compound	symmetry	theory	remark	result
trigonal MgBr₂(0001)/layered hexagonal MgMoN₂(0001)	-	ML-r2SCAN+rVV10 with HSE06 band edges	-	valence offset (film less substrate) -5.48 eV
Fd-3m SrPd2(111) on P2/c YTaO4(11-1)	-	ML-r2SCAN+rVV10	this method failed a lab check	work of separation 1.08 J/m²
ScP/O-terminated diamond(111) interface	-	ML-r2SCAN with HSE06 band edges	this method failed a lab check	electron barrier 3.82 eV
orthorhombic Sc₄MgFe₃	Pmma	ML-r2SCAN+rVV10	-	predicted band gap 0.00 eV